cubic Ca₃Zn₃Te₂O₁₂ [Ia3̄d, cubic], vanadium substituting for O
functional: ML-DFT-HSE06
remark: further charges may be stable
acceptor ionization energy (−1/0): 3.7 eV